Estimated by a model fitted to DFT

- wurtzite GaN (P63mc), Al_Ga-C_i pair: ML-predicted HSE06 binding energy (positive if they attract) (Al_Ga(0) + C_i(-1) → Al_Ga–C_i(-1)) 0.25 eV
- α-quartz SiO2, tin replacing a silicon atom paired with substitutional zinc on the silicon sublattice: ML-HSE06 binding energy (positive if they attract) (between neutral defects) 0.56 eV
- 4H-SiC (P63mc), 1NN complex of Ni at an interstitial site with an extra Co atom between lattice sites: ML-HSE06 binding energy for Co_i(+1) + Ni_i(0) → Co_i–Ni_i(+1) 0.53 eV
- m-ZrO2, Sn at a Zr site next to an extra, interstitial C atom: ML-HSE06 pair binding energy for a Fermi level at the conduction band's bottom -0.3 eV
- alpha-SnO (P4/nmm), lanthanum on the tin site next to substitutional zinc on the tin sublattice: surrogate HSE06 fixed-charge binding energy for La_Sn(+1) + Zn_Sn(-1) → La_Sn–Zn_Sn(0) 0.51 eV
- silicon, Mn_i-Ni_i complex: ML-estimated HSE06 energy lowering upon pairing, Mn_i(+2) + Ni_i(0) → Mn_i–Ni_i(+2) 0.22 eV
- ferroelectric orthorhombic HfO2, Mg_Hf-Ni_i pair: surrogate HSE06 binding energy at E_F = the host's own trapped hole's level 0.8 eV
- rhombohedral LaAlO3 (R-3c), complex of gallium replacing an oxygen atom and a manganese atom occupying an aluminum site: surrogate HSE06 binding energy (positive if they attract) (Ga_O(+5) + Mn_Al(+1) → Ga_O–Mn_Al(+6)) -0.2 eV
- zinc-blende ZnS (F-43m), single Zr atom replacing Zn immediately neighbouring N on the S sublattice: ML-estimated HSE06 binding energy at E_F = mid-gap 1.46 eV
- rock-salt MgO, C substituting for O immediately neighbouring the B_Mg substitutional defect: surrogate HSE06 binding energy associated with B_Mg(+1) + C_O(+4) → B_Mg–C_O(+5) 2.46 eV
- zircon, ZrSiO4, complex of Ta in place of one Zr atom and a Cu_i interstitial: ML-HSE06 binding energy for E_F pinned at the valence band's top -0.91 eV
- zinc-blende SiGe, C substituting for Si next to O occupying one Ge site, an ordered alloy: ML-HSE06 stabilization energy of the pair in C_Si(0) + O_Ge(-1) → C_Si–O_Ge(-1) 0.89 eV
- cubic InP (F-43m), pair made of the vanadium interstitial and the H interstitial: ML-hybrid DFT (HSE06) binding energy for (H_i-vanadium_i) (q = 0) from H_i (q = +1) + vanadium_i (q = 0) + e⁻ (energy cost of separating the pair) 1.19 eV
- bixbyite In2O3, Ca on In's site next to Cl on O's site: ML-HSE06 binding energy of the complex formed via Ca_In(-1) + Cl_O(+1) → Ca_In–Cl_O(0) 0.6 eV
- crystalline InGaZnO4, with Ga and Zn ordered in rows, B on Zn's site next to Zn on Ga's site: estimated HSE06 association energy for B_Zn(+1) + Zn_Ga(-1) → B_Zn–Zn_Ga(0) 0.52 eV
- cubic Sc2O3 (Ia-3), complex of Ge substituting for Sc and a V_O vacancy: ML-estimated HSE06 complex binding energy for total charge +1 1.67 eV